{"compound": "K₃BAs₂", "space_group": "C2/c", "system": "Si at the B position", "method": "ML-r2SCAN+rVV10 with HSE06 band edges", "remark": "further charges may be stable", "(+/0) level relative to the valence band maximum [eV]": 0.47}
{"compound": "KMgSb", "space_group": "P4/nmm", "system": "K self-interstitial", "method": "ML-HSE06 hybrid DFT", "remark": "further charges may be stable", "(+/0) level relative to the valence band maximum [eV]": 1.77}
{"compound": "K₃AgO₂", "space_group": "Ibam", "system": "O-site vacancy", "method": "ML-DD-RSH-CAM", "remark": "further charges may be stable", "(+/0) level relative to the valence band maximum [eV]": 2.08}
{"compound": "SnO₂ (tin dioxide)", "space_group": "P4₂/mnm", "system": "Cl at the O position", "method": "ML-r2SCAN with HSE06 band edges", "remark": "further charges may be stable", "(+/0) level relative to the valence band maximum [eV]": 2.81}
{"compound": "lapieite (CuNiSbS₃)", "system": "vanadium at the Cu position", "method": "ML-HSE06 hybrid DFT", "remark": "further charges may be stable", "(+/0) level relative to the valence band maximum [eV]": 1.20}
{"compound": "Cu₂WO₄", "space_group": "P-1", "system": "H interstitial", "method": "ML-DD-RSH-CAM", "remark": "further charges may be stable", "(+/0) level relative to the valence band maximum [eV]": 1.81}
{"compound": "LiInSeS", "space_group": "P3m1", "system": "Pt at the In position", "method": "ML-DD-RSH-CAM", "remark": "further charges may be stable", "(+/0) level relative to the valence band maximum [eV]": 1.30}
{"compound": "SiS₂ (silicon disulfide)", "space_group": "P4₂/nmc", "system": "As at the Si position", "method": "ML-DD-RSH-CAM", "remark": "further charges may be stable", "(+/0) level relative to the valence band maximum [eV]": 1.65}
{"compound": "InNbO₄ (indium niobate)", "space_group": "P2/c", "system": "Li interstitial", "method": "ML-DD-RSH-CAM", "remark": "further charges may be stable", "(+/0) level relative to the valence band maximum [eV]": 5.13}
{"compound": "BaP₂", "space_group": "Amm2", "system": "N at the P position", "method": "ML-HSE06 hybrid DFT", "remark": "further charges may be stable", "(+/0) level relative to the valence band maximum [eV]": 0.21}
{"compound": "NaScTe₂", "space_group": "Fd-3m", "system": "Na self-interstitial", "method": "ML-r2SCAN+rVV10 with HSE06 band edges", "remark": "further charges may be stable", "(+/0) level relative to the valence band maximum [eV]": 1.29}
{"compound": "Ca₂Ge₇O₁₆", "space_group": "P-4b2", "system": "La at the Ca position", "method": "ML-HSE06 hybrid DFT", "remark": "further charges may be stable", "(+/0) level relative to the valence band maximum [eV]": 5.05}
{"compound": "Ga₇InN₈", "space_group": "Cm", "system": "Si at the Ga position", "method": "ML-HSE06 hybrid DFT", "remark": "further charges may be stable", "(+/0) level relative to the valence band maximum [eV]": 2.66}
{"compound": "SrIn₂GeO₆", "space_group": "Iba2", "system": "O-site vacancy", "method": "ML-DD-RSH-CAM", "remark": "further charges may be stable", "(+/0) level relative to the valence band maximum [eV]": 4.04}
{"compound": "Sr₂SiO₄ (strontium orthosilicate)", "space_group": "P2₁/c", "system": "O-site vacancy", "method": "ML-DD-RSH-CAM", "remark": "further charges may be stable", "(+/0) level relative to the valence band maximum [eV]": 4.82}
{"compound": "KNaIn₂S₄", "space_group": "R-3m", "system": "Cl at the S position", "method": "ML-HSE06 hybrid DFT", "remark": "further charges may be stable", "(+/0) level relative to the valence band maximum [eV]": 2.76}